At the ML-r2SCAN with HSE06 band edges level, a vanadium atom occupying a gallium lattice site in chalcopyrite GaAlP$_{2}$ (remark: further charges may be stable) shows a charge-state transition level (0/-1) referenced to the VBM of 1.97 eV. According to ML-r2SCAN+rVV10 with HSE06 band edges, a selenium atom occupying a chlorine lattice site (Se$_{Cl}$) in orthorhombic ScOCl [#59] (remark: further charges may be stable) has a charge-state transition level (0/-1) referenced to the VBM of 3.03 eV.